Calculated results with some random noise added

Crystal & Symmetry & Case & Functional & Remark & Result \\
\hline
θ-alumina & - & phosphorus diffusing interstitially, q = -1 & approximate DFT-HSE06 & The lowest form's or the saddle's largest moves, in the smaller cell and then in HSE06, add up to over 0.8 Å, so HSE06's value is less sure & energy barrier for migration along [0 1 0] 0.84 eV \\
HfO2 & Pca21 & Y on Hf's site next to a vacancy of O & approximate DFT-HSE06 & - & binding energy for Y$_{\mathrm{Hf}}$′ + V$_{\mathrm{O}}$′′ ⇌ (Y$_{\mathrm{Hf}}$-V$_{\mathrm{O}}$)′′′ (isolated defects minus complex) 0.07 eV \\
h-boron nitride & P6$_{3}$/mmc & carbon-for-nitrogen substitution complexed with a carbon-for-nitrogen substitution (C$_{\mathrm{N}}$–C$_{\mathrm{N}}$) & approximate DFT-HSE06 & - & (−/2−) charge transition level above the VBM 3.9 eV \\
wurtzite GaN & P63mc & F on N's site next to Zn on Ga's site & approximate DFT-HSE06 & - & binding energy for F$_{\mathrm{N}}^{×}$ + Zn$_{\mathrm{Ga}}$′ ⇌ (F$_{\mathrm{N}}$-Zn$_{\mathrm{Ga}}$)′ (isolated defects minus complex) 1.11 eV \\
InGaZnO$_{4}$ (IGZO) & P2/m & magnesium-for-zinc substitution complexed with a tungsten-for-indium substitution (Mg$_{\mathrm{Zn}}$–W$_{\mathrm{In}}$), alloy with ordered site occupancy & approximate DFT-HSE06 & Mg_Zn–W_In(+3) may not be converged & (3+/2+) charge transition level above the VBM 1.99 eV \\
4H-silicon carbide & - & germanium-for-silicon substitution complexed with a magnesium-for-silicon substitution (Ge$_{\mathrm{Si}}$–Mg$_{\mathrm{Si}}$) & approximate DFT-HSE06 & - & binding energy for Ge$_{\mathrm{Si}}^{×}$ + Mg$_{\mathrm{Si}}^{×}$ ⇌ (Ge$_{\mathrm{Si}}$-Mg$_{\mathrm{Si}}$)$^{×}$ (isolated defects minus complex) -0.33 eV \\
monoclinic zirconia & P2$_{1}$/c & niobium-for-zirconium substitution complexed with a strontium-for-zirconium substitution (Nb$_{\mathrm{Zr}}$–Sr$_{\mathrm{Zr}}$) & approximate DFT-HSE06 & the host may rearrange around Nb_Zr–Sr_Zr(+1) & (+/−) charge transition level above the VBM 1.3 eV \\
zinc-blende gallium arsenide & - & beryllium-for-gallium substitution complexed with a selenium-for-arsenic substitution (Be$_{\mathrm{Ga}}$–Se$_{\mathrm{As}}$) & approximate DFT-HSE06 & - & binding energy for Be$_{\mathrm{Ga}}$′ + Se$_{\mathrm{As}}^{•}$ ⇌ (Be$_{\mathrm{Ga}}$-Se$_{\mathrm{As}}$)$^{×}$ (isolated defects minus complex) 0.42 eV \\
periclase (magnesium oxide) & - & lithium-for-magnesium substitution complexed with a titanium-for-magnesium substitution (Li$_{\mathrm{Mg}}$–Ti$_{\mathrm{Mg}}$) & approximate DFT-HSE06 & - & binding energy for Fermi level in the middle of the gap (isolated defects minus complex) 0.76 eV \\
cubic yttrium oxide & - & germanium-for-yttrium substitution complexed with an oxygen monovacancy (Ge$_{\mathrm{Y}}$–V$_{\mathrm{O}}$) & approximate DFT-HSE06 & - & binding energy for neutral defects (isolated defects minus complex) 2.34 eV \\
diamond-cubic silicon & - & migration of the Ge$_{\mathrm{Si}}$–V$_{\mathrm{Si}}$ pair, q = 0 & approximate DFT-r2SCAN & - & migration energy (E$_{m}$) for three-dimensional transport 0.33 eV \\
rutile germanium dioxide & - & aluminum-for-germanium substitution complexed with a nitrogen-for-oxygen substitution (Al$_{\mathrm{Ge}}$–N$_{\mathrm{O}}$) & approximate DFT-HSE06 & Al_Ge–N_O(+3) has rearranged away from the named sites; the host may rearrange around N_O(+4) & binding energy for Al$_{\mathrm{Ge}}$′ + N$_{\mathrm{O}}^{••••}$ ⇌ (Al$_{\mathrm{Ge}}$-N$_{\mathrm{O}}$)$^{•••}$ (isolated defects minus complex) 2.42 eV \\